| Crystal | Symmetry | System | Functional | Remark | Transition level below conduction band (+1/0) [eV] |
|---|---|---|---|---|---|
| rhombohedral MgGeO3 | R-3, #148 | Al_Mg | ML-r2SCAN with HSE06 band edges | further charges may be stable | 0.2 |
| hexagonal ScTmO3 (scandium thulium oxide) | P6_3cm, #185 | Tm_Sc | ML-r2SCAN with HSE06 band edges | further charges may be stable; 4f levels left out | 4.5 |
| AuCuZnSiTe4 | I-4 | Si vacancy | ML-HSE06 | further charges may be stable | 0.8 |
| monoclinic SrSO4 | P2_1/c, #14 | S_i | ML-DD-RSH-CAM | further charges may be stable | 5.7 |